Calculated results with some random noise added

Calculations on the W–O complex (W(In)–O(i)) in InGaZnO4 (IGZO) [P2/m] (ordered alloy) with approximate HSE06 hybrid DFT (remark: the host may rearrange around W_In–O_i(0)) yield an ε(0/1+) − Ev of 2.77 eV.